Machine-learning estimates, not calculations

formula, functional, ideal work of separation [J/m^2]
CaBr2(010) [Pnnm] deposited on SiC(100) [F-43m], estimated r2SCAN+rVV10, 1.7
Nb(110) [Im-3m] deposited on WP2(111) [Cmc2_1], estimated r2SCAN+rVV10, 4.06
Pm-3m YB6(111) on Pm-3m LaB6(111), estimated r2SCAN+rVV10, 3.38
CaTiSiO5(100) [P2_1/c] deposited on LiI(111) [Fm-3m], estimated r2SCAN+rVV10, 0.63